Predictions of a model fitted to DFT (not simulated directly)

[ML-r2SCAN+rVV10] manganese iridium silicide MnIrSi3 (Pbcn), (111) facet, from the bulk band edges: ionization potential (IP) = 4.89 eV
[ML-r2SCAN] VOBrCl (C2), (011) facet, from the bulk band edges: ionization potential (IP) = 7.13 eV
[ML-r2SCAN+U] SrNi2(PO4)2 (P21/c), (10-1) facet, from the bulk band edges: ionization potential (IP) = 7.03 eV
[ML-r2SCAN] Ag2TiS3 (C2/m), (20-1) surface, from the bulk band edges: ionization potential (IP) = 5.73 eV